Estimated by a model fitted to DFT

P21/m MoTe2(001) on Pnma TcP3(100) | surrogate r²SCAN+rVV10 (remark: this method failed a lab check: work of separation) | work per unit area to separate the interface into two free surfaces: 0.45 J/m²
Cmcm AgCuS(100) on R-3m Sr2NI(0001) | surrogate r²SCAN+rVV10 | work per unit area to separate the interface into two free surfaces: 0.45 J/m²
Be(0001)/MnSb(10-10) interface | surrogate r²SCAN+rVV10 | work per unit area to separate the interface into two free surfaces: 1.77 J/m²
NiAl(110) deposited on HfO2(101) (tetragonal zirconia structure) | surrogate r²SCAN+rVV10 (remark: this method failed a lab check: a work of adhesion's change between two substrates) | reversible work per unit area to separate the interface into two free surfaces: 0.95 J/m²
P6/mmm NbAu2(10-10) on Pm-3m YMg(110) | surrogate r²SCAN+rVV10 | work per unit area to separate the interface into two free surfaces: 3.09 J/m²
NiB(010)/Ir(100) interface | surrogate r²SCAN+rVV10 | work per unit area to separate the interface into two free surfaces: 4.37 J/m²
Cu(001) on LiNbO3(11−20) (lithium niobate structure) | surrogate r²SCAN+rVV10 (remark: this method failed a lab check: a work of adhesion's change between two substrates) | reversible work per unit area to separate the interface into two free surfaces: 0.91 J/m²
TiN(001) deposited on TaSi2(0001) (C40 type) | surrogate r²SCAN+rVV10 (remark: this method has passed no lab check, and failed one on pairs that react) | reversible work per unit area to separate the interface into two free surfaces: 2.42 J/m²
TmTl(111)/NiSi2(111) interface | surrogate r²SCAN+rVV10 | work per unit area to separate the interface into two free surfaces: 2.38 J/m²
WSi2(001)/Ir3Ge7(100) interface | surrogate r²SCAN+rVV10 | work per unit area to separate the interface into two free surfaces: 2.53 J/m²
Mg(10-10)/ThIr5(10-10) interface | surrogate r²SCAN+rVV10 | work per unit area to separate the interface into two free surfaces: 3.57 J/m²
Sc(0001) deposited on TaSi2(11−21) (C40 type) | surrogate r²SCAN+rVV10 (remark: this method has passed no lab check, and failed one on pairs that react) | reversible work per unit area to separate the interface into two free surfaces: 3.93 J/m²
Cmcm ScGe(010) on P-62m Pd2Si(10-10) | surrogate r²SCAN+rVV10 | work per unit area to separate the interface into two free surfaces: 2.46 J/m²
TiSi2(111) (Fddd)/Sn(101) interface | surrogate r²SCAN+rVV10 | work per unit area to separate the interface into two free surfaces: 1.37 J/m²
Ni3Sn4(001)/Ir2P(100) interface | surrogate r²SCAN+rVV10 | work per unit area to separate the interface into two free surfaces: 4.24 J/m²
Im-3m K(110) on Fd-3m ZrW2(110) | surrogate r²SCAN+rVV10 | work per unit area to separate the interface into two free surfaces: 1.13 J/m²